All results below come from a machine-learned surrogate that estimates what the named method would give; none is a calculation or measurement. Some random noise has been added.

ML-predicted HSE06 puts the neutral complex binding energy for substitutional Sr on the Mo site and the S vacancy on neighbouring sites in bulk 2H-MoS2 at about 2.9 eV.
Modelling an interface holding a sheet density of 1.2e15 S atoms per cm² between Co(0001) and TiC(110) (rock salt structure) (remark: this method has passed no lab check, and failed one on pairs that react) with ML-predicted r2SCAN+rVV10, one finds that the separation energy per unit area (after relaxation, impurity kept on the side that minimizes the energy) is about 1.9 J/m2.
Within ML-predicted r2SCAN, the segregation energy per atom (most stable interface position minus a position inside the semiconductor) for Na at an interstitial site at the buried interface of HfGa2-covered Ge(001) (remark: an idealized interface) comes to -1.27 eV.
The value we adopt for the ML-predicted HSE06 neutral-pair binding energy (positive when the pair is more stable than its separate neutral parts) of As at a site normally held by O with an interstitial Pd atom as its nearest neighbour in polar orthorhombic HfO2 is about 4.1 eV.
Property: pairing energy (isolated neutral defects minus neutral pair, positive if bound); system: the nearest-neighbour configuration of Ca substituting for Ga and Sr at a site normally held by Ga in GaAs (F-43m); ML-predicted HSE06 value: 0.38 eV.
ML-predicted r2SCAN work of separation after relaxation for the V(110)/rhombohedral oxyfluoride-type YOF(0001) junction incorporating a sheet density of 1.0e15 C atoms per cm² (remark: not checked against measurements): 0.63 J/m2.
With the ML-predicted HSE06 functional, the binding energy (neutral pair relative to its separate neutral parts, positive if bound) for a single As atom replacing O and As on the O sublattice side by side in SnO2 works out to 0.57 eV.
System: one S atom in an interstitial position with the Cr-on-Si substitution as its nearest neighbour in SiGe (F-43m); functional: ML-predicted HSE06; pair binding strength (energy by which the neutral pair lies below its separate neutral constituents): about 1.56 eV.
Checked the ML-predicted r2SCAN relaxed separation energy per unit area for SiO2(110) (rutile structure) covered first with B at 0.42 monolayer coverage and then with Au(001) (remark: not checked against measurements) and got about 0.64 J/m2.
